Source of all values: a machine-learned model estimating the named method's output, not calculations or measurements. Some random noise has been added.

Here the interface segregation energy for an extra sulfur atom between lattice sites at the Cu (fcc)/Si(111) interface (remark: an idealized interface) is given by surrogate r²SCAN as -1.02 eV.
Evaluating the interface segregation energy (lowest-energy interface site minus semiconductor bulk site) for the C_i defect sitting between the YIn film and the Ge(110) surface (remark: an idealized interface) with surrogate r²SCAN gives about -2.4 eV.
For a single tellurium atom replacing Si at the interface between Tl and Si(001) (remark: an idealized interface), surrogate r²SCAN gives the segregation energy as about -2.64 eV.
The short answer is that the surrogate r²SCAN interface segregation energy (lowest-energy interface site minus semiconductor bulk site) for Ti2Pd3 on SiGe(001) with a substitutional phosphorus atom at the interface (remark: an idealized interface) is about -1.1 eV.
Evaluating the interfacial segregation energy for the a-Nb2O5/Si(001) heterointerface hosting the germanium-on-Si substitution (remark: an idealized interface; a learned potential made the glass) with surrogate r²SCAN gives 0.18 eV.
[surrogate r²SCAN] The segregation energy (best interface site versus semiconductor bulk, negative values favour pile-up) for substitutional antimony at the junction of BaSi6 (relaxed from COD 8103027) and Si(001) (remark: an idealized interface) is -1.61 eV.
The predicted bulk-to-interface transfer energy (dopant energy at the best interface site minus that in the semiconductor) for ZrSi2 on Ge(001) with the vanadium interstitial at the interface (remark: an idealized interface), using surrogate r²SCAN, is -2.66 eV.
